Estimated by a model fitted to DFT

When P-3m1 MgBr2(0001) on F-43m CdTe(100) is calculated with ML-estimated r²SCAN+rVV10, the work per unit area to separate the interface into two free surfaces is 0.18 J/m^2.
We ran ML-estimated r²SCAN+rVV10 on Pnnm RuP2(101) on I-42m Cu2CdGeTe4(001) and found that its work per unit area to separate the interface into two free surfaces is 1.38 J/m^2.
We ran ML-estimated r²SCAN+rVV10 on BiF3(101) [Pnma] with a MnIr(110) [P4/mmm] overlayer (remark: this method failed a lab check: work of separation) and found that its work per unit area to separate the interface into two free surfaces is 1.43 J/m^2.
When HfTe2(0001) [P-3m1] with an YSi(111) [Cmcm] overlayer is calculated with ML-estimated r²SCAN+rVV10, the work per unit area to separate the interface into two free surfaces is 0.76 J/m^2.
When Nb3Ge(100) [Pm-3n] with a Nb3Pt(100) [Pm-3n] overlayer is calculated with ML-estimated r²SCAN+rVV10, the work per unit area to separate the interface into two free surfaces is 5.2 J/m^2.
We ran ML-estimated r²SCAN+rVV10 on Pm-3m TmMg(100) on P63/mmc Ta2GaC(0001) and found that its work per unit area to separate the interface into two free surfaces is 3.39 J/m^2.
When ZnTe(110) [F-43m] with a TiS2(0001) [P-3m1] overlayer is calculated with ML-estimated r²SCAN+rVV10, the work per unit area to separate the interface into two free surfaces is 0.23 J/m^2.
When BaMg2P2(0001) [P-3m1] with an Au(100) [Fm-3m] overlayer is calculated with ML-estimated r²SCAN+rVV10 (remark: this method failed a lab check: work of separation), the work per unit area to separate the interface into two free surfaces is 1.5 J/m^2.